crystal & space group & theory & electron effective mass [mₑ] \\
\hline
MnGeO3 & Pnma & ML-r2SCAN+U & 0.32 \\
bismuth sulfide (BiS2) & P21/c & ML-DFT-r2SCAN & 0.37 \\
As7Cr9S24 & Cm & ML-DFT-r2SCAN & 3.6 \\
RbUO3Cl & P21/m & ML-r2SCAN+rVV10 & 21.4 \\